Estimates for ideal, clean interfaces

At the estimated r2SCAN+rVV10 level, R-3 NiTiO3(0001) on F-43m ScNiBi(110) shows a work of interfacial separation of 1.71 J/m².

According to estimated r2SCAN+rVV10, Cu2ZnGeS4(001)/BeSe(110) has a work of interfacial separation of 0.33 J/m².

According to estimated r2SCAN+rVV10, LuPd(110)/monoclinic BiVO4(110) (remark: this method failed a lab check: work of separation) has a work of interfacial separation of 2.61 J/m².

At the estimated r2SCAN+rVV10 level, TbZn(111)/Ag(100) shows a work of interfacial separation of 2.26 J/m².